README: all listed values are machine-learned estimates of what the stated method would give and should not be cited as calculations or measurements. Some random noise has been added.

The short answer is that the surrogate HSE06 pairwise binding energy for Sr at a site normally held by B with Mn at a site normally held by B as its nearest neighbour in BN (P63/mmc) (remark: all defects neutral) is about 1.5 eV.
The surrogate HSE06 pairing energy (isolated neutral defects minus neutral pair, positive if bound) for As at a site normally held by Mg immediately neighbouring one Sn atom in place of a host Mg atom in rock-salt MgO is 1.2 eV.
For the relaxed work of separation (impurity left on the energetically preferred surface) for W(110) deposited over 3/4 ML of C on B-ended HfB2(0001) (aluminium diboride structure) (remark: not checked against measurements), the surrogate r2SCAN value is 2.7 J/m².
Our surrogate HSE06 estimate of the binding energy (neutral pair relative to its separate neutral parts, positive if bound) for Al occupying one Ga site and an interstitial Ta atom in adjacent positions in the GaN (P63mc) lattice is about 1.1 eV.
The pair binding energy (energy of the isolated neutral defects minus that of the neutral pair) for the 1NN complex of a single P atom replacing N with a single Se atom replacing O in orthorhombic Si2N2O, according to surrogate HSE06, is 0.76 eV.
Entry for Mg on the Si sublattice at the buried interface of Hf2Ga3-covered Si(110) (remark: an idealized interface): surrogate r2SCAN segregation energy per dopant atom = -3.5 eV.
Estimated relaxed work of separation (impurity left on the energetically preferred surface) for the Sn(100)-on-fluorite-type CeO2(111) interface carrying a sheet density of 8.7e14 B atoms per cm² (remark: this method failed a lab check: a work of adhesion's change between two substrates) (surrogate r2SCAN+rVV10): 0.9 J/m2.
Evaluating the work of separation after relaxation for the Ag(111)/HfO2(111) (baddeleyite structure) interface after the addition of 10.3 atoms of F per square nanometre (remark: not checked against measurements) with surrogate r2SCAN gives 1.5 J/m².
When a defect pair in CaF2 (Fm-3m) with the P_F substitutional defect next to one P atom in place of a host F atom is treated with surrogate HSE06, the pair stabilization energy (energy saved by combining two neutral defects into a neutral complex) is 3.7 eV.
The film-substrate work of separation (including relaxation, with the impurity remaining on the surface where it is more stable) that surrogate r2SCAN assigns to Cr(110) deposited over 1.2e15 B atoms per square centimetre on LaOBr(001) (matlockite structure) (remark: not checked against measurements) is about 0.2 J/m2.
For the nearest-neighbour pair of Fe at an interstitial site and substitutional W on the Ge site in germanium (remark: all defects neutral), the surrogate HSE06 defect-defect binding energy is 2.27 eV.
